Surrogate-model predictions for materials that may not exist (not first-principles results):

Calculations on CsHf2Sb3O12 (R-3c) with ML-DFT (r2SCAN) yield a net magnetization of 0.00 Bohr magnetons per atom. With ML-DFT (r2SCAN), we obtain for SrAlReO6 (P312) a largest site-resolved magnetic moment of 0.6 Bohr magnetons.